Neural-network predictions for real and hypothetical materials (not first-principles results).

Calculations on orthorhombic Pd14 Rh12 Sb9 Sn7 Zn12 Zr12 in Cmmm with ML-r2SCAN meta-GGA yield a shear modulus of 52 GPa.

With ML-r2SCAN+rVV10, we obtain for monoclinic Cs7 Sb1 Te2 in P2/m a shear modulus of 4.9 GPa.